Formula; Symmetry; Method; Remark; Result
Fm-3m Ag (100) deposited on Fm-3m NaBr (100), lattice match 2; -; ML-r2SCAN+rVV10 with HSE06 band edges; this method failed a lab check; electron injection barrier 1.95 eV
monoclinic YZr4ScC4; Cm, #8; ML-r²SCAN; -; ΔHf -0.74 eV per atom
Ge0.38S0.33Se0.29 glass; -; ML-r2SCAN+D3; a learned potential made the glass; form. energy -0.22 eV per atom
I4/mcm Ta2Ni (101) deposited on P-1 HfZrO4 (001) [baddeleyite (001)]; -; ML-r2SCAN+rVV10 with HSE06 band edges; this method failed a lab check; electron injection barrier 1.14 eV
amorphous La67Ta29Al4 oxynitride with 17% N; -; ML-r²SCAN; a learned potential made the glass; predicted electronic band gap taking tail states into account 3.27 eV
monoclinic BSbSe3; C2/m, #12; ML-r2SCAN+rVV10; -; predicted band-gap energy 0.90 eV
R-3m Ba2PCl(10-14) on F-43m AlAs(100), fit 2; -; ML-r2SCAN+rVV10; this method failed a lab check; work of interfacial separation 1.12 J/m2
Ge0.47Te0.26Se0.19Sb0.08 glass; -; ML-r2SCAN+D3; a learned potential made the glass; form. energy 0.01 eV per atom